* Ba4F24HfTc3 (R-3m): ML-HSE06 estimated band gap 4.24 eV